Values estimated by a neural network (not calculations):

Er2 Fe1 Rb5 S9 Sn1 [P-1] was studied in ML-r2SCAN, where its formation energy equals -1.53 eV per atom.
Within ML-r2SCAN+rVV10, a-B–Hf–Ta–Ti–O (13.5 at.% B, 10 at.% Hf, 6.2 at.% Ta, 4.8 at.% Ti and 65.5 at.% O) (remark: a learned potential made the glass) is found to have an energy of formation of -3.09 eV per atom.
amorphous Ga89Y11 oxide was studied in ML-r2SCAN (remark: a learned potential made the glass), where its estimated bandgap with tail states equals 3.28 eV.
Within ML-r2SCAN, Mg2Zr6ZnFe6P12 [P3m1] is found to have an incompressibility of 116 GPa.
the Ca-Au-Bi compound Ca2Au3Bi [Cmce] was studied in ML-r2SCAN, where its formation energy equals -0.70 eV per atom.
the Ca-Ru-In compound Ca8RuIn2 [C2/m] was studied in ML-r2SCAN, where its estimated bandgap equals 0.00 eV.
Cu11 H16 N4 O2 S1 [P-1] was studied in ML-HSE06, where its estimated bandgap equals 1.78 eV.
a GaP/In0.1875Ga0.8125As0.875P0.125 heterostructure on a (110) GaAs substrate was studied in ML-HSE06 + spin-orbit coupling (remark: this method failed a lab check), where its CBO (In0.1875Ga0.8125As0.875P0.125 relative to GaP) equals -0.19 eV.
Within ML-r2SCAN, the (051) surface of Zr8Cd15Fe2Cu5Pd18 [Immm] is found to have a γ_surf of 1.37 J/m^2.
Within ML-r2SCAN+rVV10, Br5 Ca3 I1 [Cmmm] is found to have a hole effective mass of 1.59 m_0.
the (001) Ag7 Al8 Cu1 Hf8 S32 surface [Fmm2] was studied in ML-r2SCAN, where its γ_surf equals 0.54 J/m^2.
S_i diffusion in indium titanium sulfide InTiS2 [P3m1] (path: the easiest) was studied in ML-r2SCAN+rVV10 on a learned potential's paths, where its migration energy barrier equals 0.51 eV.
a-Al0.8Mg0.2O1.4 deposited on Ge7Sn was studied in ML-r2SCAN with hybrid band edges (remark: a learned potential made the glass; this method failed a lab check), where its electron injection barrier equals 3.12 eV.
GaGeSe [R-3m] was studied in ML-HSE06, where its high-frequency dielectric constant equals 8.4.
Imm2 SrSi6N8(010) on F-43m AlBr(100) was studied in ML-r2SCAN+rVV10 with HSE06 band edges, where its VBO (SrSi6N8 relative to AlBr) equals -1.34 eV.
Within ML-r2SCAN+rVV10 with HSE06 band edges, Fm-3m Pt(100) on P42/mnm GeO2(100) (remark: this method failed a lab check) is found to have an n-SBH of 0.29 eV.
Within ML-r2SCAN, B1 Ba1 F10 P1 [P-62m] is found to have a hole effective mass of 17.7 m_0.
Within ML-r2SCAN, the barium gallium fluoride BaGaF5 [C2/c] is found to have a shear modulus of elasticity of 21.6 GPa.
Within ML-r2SCAN, largely disordered BeCr on top of a-ZrO2 (remark: a learned potential made the glass; this method failed a lab check) is found to have a WF_eff of 3.87 eV.
Pnnm NiSb2(010) on Cmcm SrPtO3(001) was studied in ML-r2SCAN+rVV10 (remark: this method failed a lab check), where its W_sep equals 1.36 J/m^2.
Within ML-r2SCAN, the (10-1) surface of CaScAlSiO6 [P2] is found to have a valence band maximum below the vacuum level of 6.54 eV.
Within ML-r2SCAN, Ba1 Ir8 La3 Nb6 W2 [R-3m] is found to have an estimated bandgap of 0.00 eV.
A neutral vacancy on the Cr sublattice in chromium selenide Cr5Se6 [P-31c] (Cr-rich) was studied in ML-r2SCAN, where its formation enthalpy equals 0.33 eV.
Within ML-HSE06, the thallium silver scandium fluoride Tl2AgScF6 [Fm-3m] is found to have an estimated bandgap of 4.54 eV.
the cadmium hafnium oxide CdHf6O13 [C2/m] was studied in ML-r2SCANh, where its high-frequency dielectric constant equals 4.24.
Within ML-r2SCAN, Al3Y on amorphous HfO2 (remark: a learned potential made the glass) is found to have an ideal work of separation with unrelaxed surfaces of 2.20 J/m^2.
Within ML-r2SCAN, the strontium aluminum antimonide Sr4AlSb4 [P42/nmc] is found to have a shear modulus of elasticity of 16.5 GPa.
Bi1 O12 Te2 Y3 [Fmmm] was studied in ML-r2SCAN, where its shear modulus of elasticity equals 72 GPa.
Within ML-r2SCAN, the Ca-Rh-In compound Ca2RhIn [C2] is found to have a Drude plasma energy ħΩ_p of 3.13 eV.
A Cl-for-O substitution in radium tungsten oxide RaWO4 [I41/a] was studied in ML-r2SCAN with HSE06 band edges (remark: further charges may be stable), where its (0/1+) donor level above the valence band equals 3.98 eV.
Mn on top of a-ZrO2, with 4.5 interfacial O atoms per nm² was studied in ML-r2SCAN (remark: a learned potential made the glass; this method failed a lab check), where its WF_eff equals 4.41 eV.
ZnTiO3 (10−14) with a Bi (0001) overlayer was studied in ML-r2SCAN+rVV10 with HSE06 band edges, where its n-SBH equals 1.12 eV.